README: all listed values are machine-learned estimates of what the stated method would give and should not be cited as calculations or measurements. Some random noise has been added.

The entry for the molybdenum interstitial paired with a substitutional nitrogen dopant in α-germanium records the ML-estimated HSE06 pair binding energy for neutral pair from neutral constituents (isolated defects minus complex) as 3.0 eV.
Evaluating the binding energy Eb (neutral pair from neutral constituents, > 0 is attractive) for Li on N's site next to interstitial F in Si2N2O (Cmc21) with ML-estimated HSE06 gives 3.11 eV.
Going by ML-estimated r2SCAN, the relaxed work of separation for a film of Ag (001) on In2O3 (0001) (corundum type) with an amount of oxygen equivalent to 0.85 ML at the interface (remark: not checked against measurements) should be about 0.64 J/m2.
The ML-estimated HSE06 number for the pairing energy for neutral defects (positive means attraction) of a fluorine–titanium defect pair (F_O–Tiᵢ) in zircon-type hafnium silicate is -0.4 eV.
If ML-estimated r2SCAN is used for a substitutional magnesium atom at the SiGe (001) face beneath a layer of amorphous Si0.6Ca0.4O1.16N0.29 (remark: an idealized interface; a learned potential made the glass), the resulting solute segregation energy (energy with the dopant at its preferred interface site less that with it in the semiconductor) is -1.7 eV.
For a substitutional Pd impurity neighboring a substitutional Nb impurity (Pd(Si)–Nb(Si)) in Si, ML-estimated HSE06 gives the binding energy for neutral pair from neutral constituents (positive means attraction) as 1.6 eV.
Our ML-estimated HSE06 estimate of the binding energy (energy cost of separating the pair) for neutral pair from neutral constituents for calcium substituting for aluminum complexed with hafnium in an interstitial position in corundum (aluminum(III) oxide) is 6.9 eV.
The short answer is that the ML-estimated HSE06 binding energy of the complex (> 0 is attractive) for neutral pair from neutral constituents for In on Si's site next to Ta on Si's site in diamond cubic Si (Fd-3m) is about 2.0 eV.
The value we adopt for the ML-estimated r2SCAN solute segregation energy (energy with the dopant at its preferred interface site less that with it in the semiconductor) of the La/Ge (111) interface with gallium substituting for Ge (remark: an idealized interface) is -1.6 eV.
Density functional theory with ML-estimated r2SCAN puts the bulk-to-interface transfer energy (dopant energy at the best interface site minus that in the semiconductor) for the gallium-on-Si substitution at the amorphous Al0.5Ca0.5O0.91N0.23/Si3Ge (001) interface (remark: an idealized interface; a learned potential made the glass) at -0.32 eV.
Entry for the (Au_i–Cu_i) defect complex in zinc-blende ZnTe: ML-estimated HSE06 binding energy (positive if they attract) (between neutral defects) = 1.3 eV.
The short answer is that the ML-estimated r2SCAN segregation energy (final minus initial energy as the dopant leaves the semiconductor interior for the best interface site) for the boron interstitial at the junction of amorphous Al2O3 and Si3Ge (001) (remark: an idealized interface; a learned potential made the glass) is about -2.1 eV.
ML-estimated r2SCAN predicts the interface segregation energy (lowest-energy interface site minus semiconductor bulk site) for the Ru2Si (Co2Si type)/SiGe (001) heterointerface hosting indium at a site normally held by Si (remark: an idealized interface) to be about -0.75 eV.
ML-estimated r²SCAN+rVV10 puts the relaxed adhesion energy (work per area to split the interface, minimized over which surface keeps the impurity) for Ir (001) in contact with bismite-type Bi2O3 (010) across an interface containing 9.9 chlorine atoms per square nanometre (remark: this method failed a lab check: a work of adhesion's change between two substrates) at about 0.40 J/m2.
The ML-estimated HSE06 number for the interstitial trapping energy (energy before capture minus energy after, neutral charge states throughout) of the Au_i defect attached to the B2V cluster in diamond cubic Si (Fd-3m) is 5.3 eV.
For reference, the ML-estimated r²SCAN+rVV10 relaxed film-substrate work of separation for the Cr (110)-on-FeB-type TiB (101) interface carrying 11.5 atoms/nm² of hydrogen (remark: this method has passed no lab check, and failed one on pairs that react) is 2.3 J/m2.
As for a complex of a substitutional arsenic impurity and a substitutional vanadium impurity in cubic diamond (C), the pairing energy (neutral pair from neutral constituents, positive = bound) with ML-estimated HSE06 comes out at 2.06 eV.
